ZrC deposited on GaAs(100) / ML-r2SCAN meta-GGA / γ_int 0.28 J/m2
Im-3m Mo(110) on R-3m CuRhO2(10-14) / ML-r2SCAN+rVV10 with HSE06 band edges (remark: this method failed a lab check) / n-SBH 1.22 eV
glassy Si-Y-O-N (cation ratio Si:Y = 76:24, N/(N+O) = 0.09) / ML-r2SCAN+rVV10 (remark: a learned potential made the glass) / mass per unit volume 3.12 g/cc
Bi(0001) in contact with YF3(010) / ML-r2SCAN+rVV10 (remark: this method failed a lab check) / interfacial cleavage energy 0.21 J/m2
cubic Li2S(111) on monoclinic InNbO4(110) / ML-r2SCAN+rVV10 with HSE06 band edges / valence band discontinuity ΔEv (positive if higher in Li2S) 1.91 eV
Na5Be2BiCl12 (P2_1, #4) / ML-r2SCAN meta-GGA / electronic dielectric permittivity εel (r2SCAN meta-GGA) 2.78
CoPd2Pt (P-6m2, #187), Pt_Co–Co_Pt double antisite, charge: 0 / ML-r2SCAN meta-GGA / antisite pair formation energy (nearby sites) 0.16 eV
SnGe2As3 (Pmm2, #25) / ML-r2SCAN meta-GGA / shear modulus 23.3 GPa
glassy HfGaOx (Hf:Ga = 80:20) / ML-r2SCAN meta-GGA (remark: a learned potential made the glass) / static dielectric constant 17.6
CdSe/Zn0.75Hg0.25Te heterojunction, coherently strained to (001)-oriented CdSe0.6875Te0.3125 / ML-HSE06 + spin-orbit coupling (remark: this method failed a lab check) / valence band discontinuity ΔEv (positive if higher in CdSe) -0.81 eV
Fe6CuAlC (F-43m, #216) / ML-r2SCAN meta-GGA / incompressibility 166 GPa
BaAlTlTe2Se4O16 (P-1, #2), Tl_Ba–Ba_Tl double antisite, charge: 0 / ML-r2SCAN meta-GGA / antisite pair formation energy (nearby sites) 0.79 eV